Estimates, from a fitted model

# ML-estimated formation enthalpy [eV/at.]; ML-estimated melting temperature T_m [kelvins]; ML-estimated tensile modulus [gigapascals]; ML-estimated Debye θ [kelvins]; ML-estimated highest phonon frequency [cm-1]
cubic Pd0.81W0.19 (Fm-3m): -0.09 1700 231 308 219
LaTi: 0.01 1300 48.2 193 176
Ni5Nb: -0.22 1600 255 433 303
Sn5Ca3: -0.58 1100 54 222 189
AlPW: -0.46 2000 265 424 462
Cd3Sn: -0.01 490 25.3 133 110
Ag2TeO4: -0.75 980 45.8 210 731
Na3Cs3P12N22: -0.74 1300 143 539 1306
Sc2Se3: -1.91 1800 82 297 284
Mg2Na2Xe3F12: -2.09 650 33.4 237 591
SSi: -0.59 1200 51 334 538
KSe: -1.10 880 22.5 188 248
CaH4F2S2: -1.45 510 29.5 301 2508
H2F: -0.98 120 9.6 225 3108
Ti3Zn2O8: -2.84 1700 182 540 751
NaFeS2O8: -1.73 940 75 436 1265
CaTe6SeBr2O15: -1.30 900 45.9 230 805
CsO4: -0.62 530 14.9 146 1322
Sr3I2N4: -1.07 1100 51 220 1401
Nd2CsPO6: -3.28 1900 113 360 1001
TiAg8Te6: -0.25 1100 36.6 147 224
Nb5Be3: -0.13 2100 206 438 607
CoOF: -1.60 1200 123 428 690
La2Pb2S7: -1.33 1300 69 235 352